Machine-learning estimates, not calculations

Crystal	Space group	System	Theory	Binding energy E_b for neutral defects (energy released on pairing) [eV]
bixbyite In2O3	Ia-3	N on O's site next to interstitial Cu	ML-HSE06	1.67